Surrogate-model predictions

Q: What does ML-HSE06 give for a Zn_Ga substitution next to interstitial Cl in zinc-blende GaAs?
A: The binding energy of the complex formed via Zn_Ga(-1) + Cl_i(0) → Zn_Ga–Cl_i(-1) is 0.26 eV.

Task: estimate the surrogate HSE06 result for a complex of substitutional Ga on the Zn site and the W_In substitutional defect at nearest-neighbour separation in InGaZnO4 in P2/m (an ordered alloy).
Answer: binding energy (positive if they attract) (Ga_Zn(+1) + W_In(+2) → Ga_Zn–W_In(+3)) -0.62 eV

Task: estimate the estimated HSE06 result for an interstitial Mn atom and one O atom in an interstitial position on neighbouring sites in SiGe, ordered as zinc blende (the real alloy is random).
Answer: energy released by the reaction Mn_i(0) + O_i(0) → Mn_i–O_i(0) 0.48 eV

Q: What does surrogate HSE06 give for the W_Hf substitutional defect and one O atom in an interstitial position side by side in polar orthorhombic HfO2?
A: The binding energy evaluated at mid-gap is 1.11 eV.

Q: What does ML-predicted DFT-HSE06 give for Li on Zr's site next to interstitial vanadium (V, which isn't a vacancy) in monoclinic ZrO2 in P21/c?
A: The binding energy E_b (Li_Zr[3−] + vanadium_i[3+] → (Li_Zr-vanadium_i)[0], energy released on pairing) is 3.47 eV.

Q: What does estimated HSE06 give for a Ca atom occupying an Al site next to Nb replacing an Al atom in wurtzite AlN?
A: The equilibrium binding energy at the valence band's top is -0.05 eV.

Task: estimate the surrogate HSE06 result for a complex of a vacancy on the zinc site and interstitial lithium in zincite (ZnO).
Answer: binding energy when E_F lies at mid-gap 2.51 eV

Task: estimate the ML-estimated HSE06 result for the nearest-neighbour pair of the C_i defect and substitutional Ta on the W site in bulk 2H-WSe2.
Answer: fixed-charge binding energy (q = +1) 1.17 eV

Q: What does surrogate HSE06 give for substitutional Ta on the Ge site in the first coordination shell of one F atom in an interstitial position in rutile GeO2?
A: The binding energy (positive if they attract) (Fermi level at mid-gap) is 0.86 eV.

Task: estimate the estimated HSE06 result for the 1NN complex of one K atom in place of a host Si atom with Zn at a site normally held by Si in quartz (SiO2) in P3221.
Answer: reaction energy gain for K_Si(0) + Zn_Si(-1) → K_Si–Zn_Si(-1) 2.67 eV

Q: What does ML-HSE06 give for the Ga-on-Si substitution next to the Al_Si substitutional defect in diamond cubic Si in Fd-3m?
A: The binding energy of the -2 complex is -0.67 eV.

Q: What does ML-HSE06 give for the Ba_Sn substitutional defect adjacent to the Al-on-Sn substitution in alpha-SnO in P4/nmm?
A: The binding energy of the pair in charge state +1 is 0.27 eV.